Machine-learning estimates, not calculations

1. La₂O₂S (0001) [P-3m1]/InSe (0001) [R3m]: ML-r2SCAN+rVV10 interfacial work of separation 0.39 J m-2
2. Pm-3m NbIr3(110) on Fm-3m Al(110): ML-r2SCAN+rVV10 interfacial work of separation 6.33 J m-2
3. PtCoO₂ (01-12) [R-3m]/CuGaSe₂ (101) [I-42d]: ML-r2SCAN+rVV10 (remark: this method failed a lab check: work of separation) interfacial work of separation 1.22 J m-2
4. Fm-3m GdSb(100) on Fm-3m BaS(100): ML-r2SCAN+rVV10 (remark: this method failed a lab check: work of separation) interfacial work of separation 1.12 J m-2